All results below come from a machine-learned surrogate that estimates what the named method would give; none is a calculation or measurement. Some random noise has been added.

Method: ML-estimated r2SCAN; property: segregation energy (negative when the best interface site is more stable than a site inside the semiconductor); structure: the Fe_i defect at the boundary between Ge(110) and a film of AuCu (remark: an idealized interface); value: -1.8 eV.
ML-estimated r2SCAN predicts the segregation energy (dopant energy at the best interface site minus that inside the semiconductor) for the C_Si substitutional defect placed at the ScPd3 (relaxed from COD 1523568)-on-Si(001) interface (remark: an idealized interface) to be 0.0 eV.
Our ML-estimated r2SCAN estimate of the segregation energy (final minus initial energy as the dopant leaves the semiconductor interior for the best interface site) for one B atom in an interstitial position at the junction of amorphous Ga2O3 and Si(001) (remark: an idealized interface; a learned potential made the glass) is -1.8 eV.
Result for the Si_Ge substitutional defect at the interface of Ge(111) with an overlayer of BaSi (remark: an idealized interface), ML-estimated r2SCAN level, best-site segregation energy (interface minus semiconductor interior): 0.1 eV.
The ML-estimated r2SCAN result for the segregation energy (final minus initial energy as the dopant leaves the semiconductor interior for the best interface site) of Ge at a site normally held by Si sitting between the CaGe film and the Si(110) surface (remark: an idealized interface) is -0.4 eV.
Note on Se at a site normally held by Si located at the Si(110)/TiAl boundary (remark: an idealized interface): minimum segregation energy (interface minus semiconductor interior, at the most favourable site) with ML-estimated r2SCAN is -2.9 eV.
In the case of P on a host lattice site at the interface of HfC on Ge(111) (remark: an idealized interface), the solute segregation energy (energy with the dopant at its preferred interface site less that with it in the semiconductor) from ML-estimated r2SCAN is about -1.9 eV.
Method: ML-estimated r2SCAN; property: dopant segregation energy (best interface site relative to the semiconductor interior, negative if the interface is preferred); structure: a single Na interstitial at the interface of Si(001) with an overlayer of Zr5Ge3 (remark: an idealized interface); value: -2.42 eV.
The ML-estimated r2SCAN number for the segregation energy (best interface site versus semiconductor bulk, negative values favour pile-up) of the Mn interstitial at the Pt/Ge(001) interface (remark: an idealized interface) is about -1.3 eV.
Here the interface segregation energy (referenced to the dopant inside the semiconductor, negative if the best interface site attracts it) for the Zr interstitial at the interface of Si(110) with an overlayer of Al (remark: an idealized interface) is given by ML-estimated r2SCAN as about -2.5 eV.
For an interstitial Ru atom at the plane of contact between TiIr and Si(001) (remark: an idealized interface), the dopant segregation energy (positive if the dopant prefers the semiconductor interior to every interface site) expected from ML-estimated r2SCAN is -2.4 eV.
Next is the YGe/Si(111) heterointerface hosting an extra Sc atom between lattice sites (remark: an idealized interface), where ML-estimated r2SCAN puts the interfacial dopant segregation energy at -1.5 eV.
We consider In at a site normally held by Ge at the interface of Lu3Si5 on Ge(111) (remark: an idealized interface), for which the ML-estimated r2SCAN segregation energy (negative when the best interface site is more stable than a site inside the semiconductor) is about -1.1 eV.
ML-estimated r2SCAN predicts the interfacial segregation energy (energy at the preferred interface site, taking the semiconductor interior as zero) for an extra N atom between lattice sites where Ca meets Si(110) (remark: an idealized interface) to be -3.2 eV.
What does ML-estimated r2SCAN give for the segregation energy (final minus initial energy as the dopant leaves the semiconductor interior for the best interface site) of an interstitial Fe atom at an interface site in the ScB2/Ge(001) stack (remark: an idealized interface)? about -2.8 eV.
For one Au atom in an interstitial position at the interface that SiGe(001) forms with Cr (remark: an idealized interface), the segregation energy per atom (most stable interface position minus a position inside the semiconductor) expected from ML-estimated r2SCAN is about -2.02 eV.
With ML-estimated r2SCAN, the interfacial dopant segregation energy for a single Ni interstitial where Cu meets Si(110) (remark: an idealized interface) is about -1.2 eV.
In this work, the dopant segregation energy (positive if the dopant prefers the semiconductor interior to every interface site) for substitutional S on the Si site at the buried interface of Pd5In3-covered Si(111) (remark: an idealized interface) at the ML-estimated r2SCAN level is about -1.7 eV.
